Estimated by a model fitted to DFT

- monoclinic Ga2O3, Re on Ga's site next to Ta on Ga's site: ML-estimated HSE06 defect-pair binding energy for Re_Ga(+1) + Ta_Ga(+1) → Re_Ga–Ta_Ga(+2) 0.04 eV
- rutile TiO2, Si at a site normally held by Ti directly beside Zr substituting for Ti: ML-HSE06 defect-pair binding energy for Si_Ti(+1) + Zr_Ti(0) → Si_Ti–Zr_Ti(+1) 0 eV